Surrogate-model predictions

Calculations on Ta occupying one Hf site directly beside Ag occupying one Hf site in HfO2 (Pca21) with surrogate HSE06 (remark: shallow levels aren't counted) yield a -7/-8 thermodynamic level (from VBM) of 5.91 eV.